crystal; symmetry; theory; me* [m0]
ordered KAgSn₀.₈₇₅Ge₀.₁₂₅Te₂; P-1, no. 2; ML-r2SCAN+rVV10, without spin-orbit coupling, over all directions; 0.50
C₇H₄OCl₂; P2₁/m, no. 11; ML-r2SCAN+rVV10; 4.0
Cl₆Cs₂S; Fm-3m, no. 225; ML-r2SCAN+rVV10; 0.70
MgO₁₆TiV₆; P1, no. 1; ML-r2SCAN+U; 6.3
CaMn₃O₁₃P₃; P2₁/m, no. 11; ML-r2SCAN+U; 1.53
RuSO3; P21/c; ML-r2SCAN+U; 3.6
C₅H₉N₃; P2₁/c, no. 14; ML-r²SCAN; 3.4
NaHoP4O12; P21/c; ML-r²SCAN; 0.53
O₁₂P₂STaY; Cc, no. 9; ML-r²SCAN; 4.3
Nb₂O₆Pb; C2/c, no. 15; ML-HSE06 with spin-orbit coupling where it matters, over all directions; 2.18
BiORbSe; P2₁, no. 4; ML-r²SCAN; 0.59
Ge₂O₈SnTh; P-1, no. 2; ML-r²SCAN; 0.42
NaPSr; P-62m, no. 189; ML-r2SCAN+rVV10; 0.30
CsSbBr4F2; P42/m; ML-r2SCAN+rVV10; 0.74
F₁₃Li₄Mg₃Tl; Pnnm, no. 58; ML-r²SCAN; 1.20
ClLaNbO₁₃P₃Zr; P-3, no. 147; ML-r²SCAN; 4.6